These calculated values have been blurred a little, so none is exact

Crystal  Space group  System  Functional  Remark  Result
monoclinic HfO2  -  Ba_Hf-Lu_Hf pair  approximate HSE06  the host may rearrange around Ba_Hf–Lu_Hf(0); the host may rearrange around Ba_Hf(+1); a lower state of Ba_Hf(+1) may be missing  defect-pair binding energy for Ba_Hf(+1) + Lu_Hf(-1) → Ba_Hf–Lu_Hf(0) 0.16 eV
4H-SiC  P63mc  sulfur replacing a carbon atom paired with sulfur substituting for carbon  approximate HSE06  -  binding energy (positive if they attract) (S_C(+1) + S_C(+2) → S_C–S_C(+3)) -0.96 eV
silicon  -  nearest-neighbour configuration of an interstitial Na atom and the Au_Si substitutional defect  approximate HSE06  -  binding energy (attraction positive) for Au_Si(-1) + Na_i(+1) + e⁻ → Au_Si–Na_i(-1) 1.42 eV
α-quartz SiO2  -  C_Si-S_O pair  approximate HSE06  C_Si–S_O can rearrange into a lower defect  binding energy for all-neutral constituents 0.67 eV
InGaZnO4  P2/m  N on O's site next to a vacancy of O, an ordered alloy  approximate HSE06  -  defect-pair binding energy for N_O(-1) + v_O(0) → N_O–v_O(-1) 0.29 eV
C  Fd-3m  P_C substitutional defect and Mg substituting for C on neighbouring sites  approximate HSE06  -  binding energy of the neutral pair 4.32 eV
zinc-blende GaAs  -  Zn_Ga-Li_i complex  approximate HSE06  -  binding energy (positive if they attract) (Fermi level at the conduction band's bottom) 0.63 eV